Compound	Functional	Remark	Separation work [J/m^2]
orthorhombic LaBO$_{3}$(100) covered by trigonal TiSe$_{2}$(0001)	ML-r2SCAN+rVV10	this method failed a lab check	0.36
cubic C(100) covered by cubic GaP(100), fit 2	ML-r2SCAN+rVV10	this method failed a lab check	3.83